At the ML-r2SCAN with HSE06 band edges level, N_As in Sr2Zn2As3 in C2/m, No. 12 (in the growth that favours it most) (remark: further charges may be stable) shows a formation energy with Fermi level in mid gap of 2.35 eV.

At the ML model of the study of a defect (r2SCAN+rVV10, against HSE06's band edges) level, H_i in MgCd3S4 in P-43m, No. 215 (remark: further charges may be stable) shows a defect's formation energy in mid-gap, under the growth that favours it of 1.37 eV.

According to ML-r2SCAN with HSE06 band edges, Ge_i in Hf3GeO8 in I-42m, No. 121 (in the growth that favours it most) (remark: further charges may be stable) has a formation energy with Fermi level in mid gap of 5.65 eV.

According to an ML model of the study of a defect (r2SCAN+rVV10, against HSE06's band edges), interstitial H in Hg2Be2AuAlTe6 in C2 (remark: further charges may be stable) has a defect's formation energy in mid-gap, under the growth that favours it of 1.64 eV.